Surrogate-model predictions

compound, symmetry, case, method, remark, result
ordered Hf₀.₅Zr₀.₅O₂, Pc, "Ca_Zr-Fᵢ complex, atomically ordered alloy", surrogate DFT-HSE06, shallow levels aren't counted, (-1/0) defect level above the top of the valence band 1.03 eV
cuprous oxide, Pn-3m, Ag_Cu-Cd_Cu complex, estimated DFT-HSE06, shallow levels aren't counted, (-1/0) defect level above the top of the valence band 2 eV
monoclinic hafnium oxide, -, As_Hf-Ba_Hf complex, ML-estimated DFT-HSE06, shallow levels aren't counted, (-5/-3) defect level above the top of the valence band 5.35 eV
β-gallium oxide, -, C_Ga-S_O complex, ML-DFT-HSE06, shallow levels aren't counted, (+1/+3) defect level above the top of the valence band 1.48 eV
2H-WSe2, P63/mmc, Be on W's site next to interstitial H, estimated DFT-HSE06, shallow levels aren't counted, (-1/0) defect level above the top of the valence band 0.12 eV
silicon, -, Pd substitutional complexed with a vanadium interstitial defect, ML-estimated DFT-HSE06, shallow levels aren't counted, (0/+1) defect level above the top of the valence band 0.64 eV
hexagonal boron nitride, -, Ti_B-Nᵢ complex, estimated DFT-HSE06, shallow levels aren't counted, (-2/-1) defect level above the top of the valence band 4.24 eV
hexagonal lanthanum oxide, P-3m1, Sc_La-Ti_La complex, ML-DFT-HSE06, shallow levels aren't counted, (0/+1) defect level above the top of the valence band 3.94 eV